Estimated by a model fitted to DFT

[ML-r2SCAN] litharge-type SnO, Mo(i) in the +2 charge state: migration energy = 1.05 eV